Machine-learning estimates for known or invented materials (not calculations).

GeCr2O4 [Fd-3m]
functional: ML-r2SCAN+U
hole effective mass: 2.51 m₀

Ag2MgSnTe4 [I-42m]
functional: ML-r2SCAN+rVV10
hole effective mass: 0.55 m₀

Zr4Mn3Sn2Se3O13 [C2/m]
functional: ML-r2SCAN+rVV10
hole effective mass: 2.79 m₀

NaCaAgH4 [Pmm2]
functional: ML-r²SCAN
hole effective mass: 0.85 m₀